| Formula | Theory | Remark | Unrelaxed work of separation [J/m²] |
|---|---|---|---|
| a-HfO₂ with a crystalline TaWN₂ metal gate | ML-r2SCAN | a learned potential made the glass | 1.36 |
| a-ZrO₂ with a CuHf metal gate | ML-r2SCAN | a learned potential made the glass | 3.78 |
| a-Al₂O₃ with a Bi₃Pt metal gate | ML-r2SCAN | a learned potential made the glass | 0.17 |
| a-SiO₂ with an InCa metal gate | ML-r2SCAN | a learned potential made the glass | 1.92 |